| formula | symmetry | method | electron band mass [m0] |
|---|---|---|---|
| C32H28N4NiO8 | P-1, #2 | ML-r²SCAN+rVV10 | 6.9 |
| BeCd3S4 | P-43m, #215 | ML-r²SCAN+rVV10 | 0.217 |
| C6H8Cl8B4Os | Pnnm, #58 | ML-r²SCAN+rVV10 | 10.1 |
| LiTl2InF6 | Fm-3m | ML-r²SCAN | 0.57 |
| Th(SO4)2·9H2O | P21/m, #11 | ML-r²SCAN+rVV10 | 12.4 |
| C5H9ClN6O2 | P21, #4 | ML-r²SCAN | 8.2 |
| MnK2As2O6 | P21, #4 | ML-r²SCAN+U | 0.74 |
| Cs4PoO4 | P-1, #2 | ML-r²SCAN | 4.2 |
| C10H9BrCuSeS | P-1, #2 | ML-r²SCAN+rVV10 | 5.1 |
| RbPuSnSe3 | P21/m | ML-r²SCAN+rVV10 | 10.9 |
| S12H4O2Np2F4 | Ibca, #73 | ML-r²SCAN+rVV10 | 16.2 |
| Sc7CaBI14 | R-3, #148 | ML-r²SCAN+rVV10 | 2.26 |